Values estimated by a neural network for materials that may not exist:

ML-r2SCAN meta-GGA predicts that a Ti2Ga3 contact on CdTe(001) has an interface energy per unit area of 0.79 J/m2.
ML-r2SCAN meta-GGA predicts that Cs2Hg3O4 (Cm) has a bulk modulus B0 of 25.1 GPa.
ML-r2SCAN+rVV10 gives a film of Ba(110) on Ti-terminated TiB2(0001) (aluminium diboride structure) (remark: this method failed a lab check) an ideal work of separation of 1.90 J/m2.
ML-r2SCAN meta-GGA gives LiTlGeO4 (Imma) a mean κ_lat at 300 K with no phonon–isotope scattering (r2SCAN phonon BTE) of 4.8 W/mK.
ML-r2SCAN meta-GGA predicts that a neutral O vacancy in Ag3(AsO4)2 (P21/c) (O-rich) has a formation enthalpy of 0.96 eV.
ML-GW (G₀W₀@HSE06) gives B6N (R-3m) a predicted band gap of 3.25 eV.
ML-HSE06 + spin-orbit coupling predicts that InxGa1−xAs (x = 0.5)/Cd0.375Mg0.625Se0.8125Te0.1875, (001) orientation, at the in-plane lattice constant of AlSb (remark: this method failed a lab check) has a conduction band step from In0.5Ga0.5As to Cd0.375Mg0.625Se0.8125Te0.1875 of 0.90 eV.
ML-HSE06 hybrid DFT predicts that a (010)-oriented CaEr2Tl6CdTeSe7 surface (Pmm2) (from the bulk band edges) (remark: 4f levels left out) has an ionization potential (IP) of 4.16 eV.
ML-r2SCAN+rVV10 predicts that amorphous La43Sr35Mg22 oxide (remark: a learned potential made the glass) has an energy of formation from the elements of -3.23 eV per atom.
ML-r2SCAN with HSE06 band edges predicts that a F-on-O antisite defect in Al(TeO3)F (I-42m) (remark: further charges may be stable) has a charge-state transition level (+/0) referenced to the VBM of 3.07 eV.
ML-r2SCAN meta-GGA predicts that Rb3Ag2Pd4Au9 (P-6m2) has a free-carrier plasma frequency of 4.28 eV.
an ML model of the study of adsorption in HSE06+D4 (starting from r2SCAN's structures) predicts that a (001)-oriented CoRuAsMo surface (P4/nmm) has a HSE06+D4 adsorption energy of hydrogen of -0.45 eV.